Within ML-r²SCAN with HSE06's shift, amorphous Si89Y6Al5 oxynitride with 35% N (remark: a learned potential made the glass; this method failed a lab check) is found to have an estimated Tauc gap of 5.17 eV.